Surrogate-model predictions

formula & functional & remark & result \\
\hline
F$\bar{4}$3m TbNiSb(110)/Fm$\bar{3}$m Cs$_2$GeF$_6$(110) interface & ML-predicted r²SCAN+rVV10 & - & separation work 0.83 J/m^2 \\
I41md NbP(001) on Pm-3m K3AuO(110) & ML-predicted r²SCAN+rVV10 & this method failed a lab check: work of separation & separation work 1.56 J/m^2 \\
P4$_2$/mnm IrO$_2$(101)/R$\bar{3}$m CsICl$_2$(01$\bar{1}$2) interface & ML-predicted r²SCAN+rVV10 & this method failed a lab check: work of separation & separation work 0.73 J/m^2 \\
P6$_3$/mmc Lu(10$\bar{1}$1)/P6/mmm VB$_2$(10$\bar{1}$2) interface & ML-predicted r²SCAN+rVV10 & - & separation work 4.62 J/m^2 \\
Fm$\bar{3}$m HoTe(100)/Fm$\bar{3}$m ScSb(100) interface & ML-predicted r²SCAN+rVV10 & - & separation work 1.32 J/m^2 \\
I4/mmm SrGa$_4$(101)/Fm$\bar{3}$m HfN(100) interface & ML-predicted r²SCAN+rVV10 & - & separation work 1.69 J/m^2 \\
P3$_1$21 IrGe$_4$(0001)/Cmcm Nb$_2$B$_3$(010) interface & ML-predicted r²SCAN+rVV10 & - & separation work 3.53 J/m^2 \\
Fm-3m Th(111) on Fm-3m Rh(110) & ML-predicted r²SCAN+rVV10 & - & separation work 5.3 J/m^2 \\
R$\bar{3}$m Sb$_2$Te$_3$(0001)/F$\bar{4}$3m BAs(111)B interface & ML-predicted r²SCAN+rVV10 & - & separation work 0.32 J/m^2 \\
Fm$\bar{3}$m Cs$_2$ZrCl$_6$(100)/Pm$\bar{3}$m Na$_3$OCl(100) interface & ML-predicted r²SCAN+rVV10 & - & separation work 0.22 J/m^2 \\
Pm-3m LaPd3(100) on Fm-3m CaS(100) & ML-predicted r²SCAN+rVV10 & this method failed a lab check: work of separation & separation work 1.43 J/m^2 \\
Pnma Pt2Ge3(001) on Ibam Ti6Ge5(010) & ML-predicted r²SCAN+rVV10 & - & separation work 2.92 J/m^2 \\
P6/mmm YCo$_5$(0001)/Fm$\bar{3}$m Ir(111) interface & ML-predicted r²SCAN+rVV10 & - & separation work 4.8 J/m^2 \\
Fd$\bar{3}$m NdPt$_2$(110)/Ibam Ti$_6$Ge$_5$(010) interface & ML-predicted r²SCAN+rVV10 & - & separation work 3.53 J/m^2 \\
Fd$\bar{3}$m LiGa(100)/Pm$\bar{3}$n Nb$_3$Te(110) interface & ML-predicted r²SCAN+rVV10 & - & separation work 3.32 J/m^2 \\
C2/c Cu$_6$Sn$_5$(001)/R$\bar{3}$m Sb(01$\bar{1}$5) interface & ML-predicted r²SCAN+rVV10 & - & separation work 1.01 J/m^2 \\
P6$_3$/mcm Zr$_5$Si$_3$(10$\bar{1}$1)/Pm$\bar{3}$m MgAu(110) interface & ML-predicted r²SCAN+rVV10 & - & separation work 2.26 J/m^2 \\
P4/nmm TaMoN(001)/Fm$\bar{3}$m TaC(100) interface & ML-predicted r²SCAN+rVV10 & - & separation work 3.91 J/m^2 \\
Fm$\bar{3}$m LaTe(100)/F$\bar{4}$3m GaN(111)A interface & ML-predicted r²SCAN+rVV10 & this method failed a lab check: work of separation & separation work 2.29 J/m^2 \\
Cmcm ZrGe$_2$(010)/P$\bar{3}$m1 Ag$_2$F(10$\bar{1}$0) interface & ML-predicted r²SCAN+rVV10 & - & separation work 2.39 J/m^2 \\
P4/mmm NbRu(101) on P42/mnm MgH2(101) & ML-predicted r²SCAN+rVV10 & this method failed a lab check: work of separation & separation work 2.51 J/m^2 \\
P4/nmm LaCuOS(102)/I$\bar{4}$2d CuInSe$_2$(110) interface & ML-predicted r²SCAN+rVV10 & - & separation work 0.82 J/m^2 \\
I-42m V3S(100) on Fm-3m SrTe(100) & ML-predicted r²SCAN+rVV10 & this method failed a lab check: work of separation & separation work 1.35 J/m^2 \\
Pnma Sb$_2$S$_3$(100)/Pm$\bar{3}$m KMgF$_3$(110) interface & ML-predicted r²SCAN+rVV10 & - & separation work 0.39 J/m^2 \\
I-42d SiO2(001) on Pnnm RuSb2(101) & ML-predicted r²SCAN+rVV10 & - & separation work 1.46 J/m^2 \\
Pm-3m TmTl(110) on F-43m BeS(110) & ML-predicted r²SCAN+rVV10 & this method failed a lab check: work of separation & separation work 0.94 J/m^2 \\
F$\bar{4}$3m CuBr(110)/P4/nmm CaHI(001) interface & ML-predicted r²SCAN+rVV10 & - & separation work 0.18 J/m^2 \\
P21/c Co2Al9(001) on Pm-3m LiTl(110) & ML-predicted r²SCAN+rVV10 & - & separation work 1.68 J/m^2 \\
Imm2 Cu$_2$SnTe$_3$(010)/P4/mmm TiAl(110) interface & ML-predicted r²SCAN+rVV10 & - & separation work 1.68 J/m^2 \\
P4$_2$/mnm MoO$_2$(001)/Fm$\bar{3}$m KCl(100) interface & ML-predicted r²SCAN+rVV10 & this method failed a lab check: work of separation & separation work 0.53 J/m^2 \\
Cu$_3$Au(111)/Si-terminated W$_5$Si$_3$(110) (W5Si3 structure) stack & ML-predicted r²SCAN+rVV10 & this method has passed no lab check, and failed one on pairs that react & ideal work of separation (W$_{sep}$) 2.71 J/m^2 \\
I4/mmm Pa(110) on Pnma Co2Si(001) & ML-predicted r²SCAN+rVV10 & - & separation work 4.59 J/m^2 \\